Estimated by a model fitted to DFT

Pm-3m MgAu(111) on P42/mnm RuO2(100) by surrogate r2SCAN+rVV10 → work of separation 1.9 J m-2
F-43m AlP(111)A on F-43m GaAs(111)B by surrogate r2SCAN+rVV10 → work of separation 2.7 J m-2
film of cubic gallium nitride (110) on trigonal magnesium chloride (0001) by surrogate r2SCAN+rVV10 → work of separation 0.3 J m-2
film of TiAl3-type NbGa3 (001) on monoclinic zirconium triselenide (001) by surrogate r2SCAN+rVV10 (remark: this method failed a lab check: work of separation) → work of separation 1.3 J m-2